Estimated by a model fitted to DFT

crystal, theory, remark, work of separation [J/m²]
P63/mmc WSe2(0001) on I4/mmm Sr2TiO4(001), ML-predicted r2SCAN+rVV10, -, 0.4
Fd-3m LaRh2(111) on I4/mmm Sr2ZnN2(001), ML-predicted r2SCAN+rVV10, this method failed a lab check: work of separation, 1.5
Pd(001) deposited on TiO2(100) (rutile type), ML-predicted r2SCAN+rVV10, this method failed a lab check: a work of adhesion's change between two substrates, 0.9
YSi2(001) [I4_1/amd]/ScGe(001) [Cmcm] interface, ML-predicted r2SCAN+rVV10, -, 1.8
LaMg3(111) [Fm-3m]/CaZn2As2(0001) [P-3m1] interface, ML-predicted r2SCAN+rVV10, this method failed a lab check: work of separation, 1.7
SiTe2(01-11) [P-3m1]/CdTe(110) [F-43m] interface, ML-predicted r2SCAN+rVV10, this method failed a lab check: work of separation, 0.2
CeO2(111) [Fm-3m]/Bi2O2Se(112) [I4/mmm] interface, ML-predicted r2SCAN+rVV10, -, 0.6
BaMg2Bi2(0001) [P-3m1]/SnF4(001) [I4/mmm] interface, ML-predicted r2SCAN+rVV10, -, 0.8
P-6m2 NbN(10-10) on I41/amd Mo2N(001), ML-predicted r2SCAN+rVV10, -, 4.5
Pmn21 Ag3PS4(100) on P63mc CdS(10-10), ML-predicted r2SCAN+rVV10, -, 0.7
Pa-3 PdAs2(110) on Pm-3n V3Si(110), ML-predicted r2SCAN+rVV10, -, 4.4
LuIr2(110) [Fd-3m]/TiIr3(110) [Pm-3m] interface, ML-predicted r2SCAN+rVV10, -, 5.6
Cu(100) [Fm-3m]/ZrO2(110) [Pca2_1] interface, ML-predicted r2SCAN+rVV10, this method failed a lab check: work of separation, 1.5
Ti8C5(01-12) [R-3m]/AlTi4N3(0001) [P6_3/mmc] interface, ML-predicted r2SCAN+rVV10, -, 3.9
P42/mnm MnO2(100) on P4mm PbTiO3(100), ML-predicted r2SCAN+rVV10, -, 1.3
TiSi(110) [Pnma]/InBi(102) [P4/nmm] interface, ML-predicted r2SCAN+rVV10, -, 1.3
F-43m AlAs(111)B on P-3m1 Ge2As2Te5(0001), ML-predicted r2SCAN+rVV10, -, 0.6
KErS2(10-14) [R-3m]/Cs2HgO2(110) [I4/mmm] interface, ML-predicted r2SCAN+rVV10, -, 0.5
K(110) deposited on CrB-structured TaB(101), ML-predicted r2SCAN+rVV10, "this method has passed no lab check, and failed one on pairs that react", 1
P6222 TaGe2(0001) on P4/nmm ZrSiS(001), ML-predicted r2SCAN+rVV10, -, 1
Pa-3 PdAs2(110) on P6/mmm MgB2(10-11), ML-predicted r2SCAN+rVV10, -, 1.8
NbGa3(001) [I4/mmm]/Ho(10-10) [P6_3/mmc] interface, ML-predicted r2SCAN+rVV10, -, 3.1
PbTe(100) [Fm-3m]/GeSe(100) [Pnma] interface, ML-predicted r2SCAN+rVV10, -, 0.4
Ti5Se4(110) [I4/m]/TaC(100) [Fm-3m] interface, ML-predicted r2SCAN+rVV10, -, 1.1
Pd13Te3(100) [Fd-3m]/DyNiSb(100) [F-43m] interface, ML-predicted r2SCAN+rVV10, this method failed a lab check: work of separation, 2.8
Ga2O3(0001) [R-3c]/Sb2Te3(0001) [R-3m] interface, ML-predicted r2SCAN+rVV10, -, 0.4
HfSiS(001) [P4/nmm]/Nb5Si3(110) [I4/mcm] interface, ML-predicted r2SCAN+rVV10, -, 2.2
Bi(01-12) [R-3m]/Nb4AlC3(0001) [P6_3/mmc] interface, ML-predicted r2SCAN+rVV10, -, 2.9
PmPo(100) [Fm-3m]/FePt(100) [P4/mmm] interface, ML-predicted r2SCAN+rVV10, -, 2.7
Al(001) deposited on YB-ended aluminium diboride-structured YB2(11−21), ML-predicted r2SCAN+rVV10, "this method has passed no lab check, and failed one on pairs that react", 2.5
Pd4Se(110) [P-42_1c]/Hf5Te4(110) [I4/m] interface, ML-predicted r2SCAN+rVV10, -, 2.5
P4/mbm Hf3Si2(110) on Pm-3m Pd3Sn(111), ML-predicted r2SCAN+rVV10, -, 3.9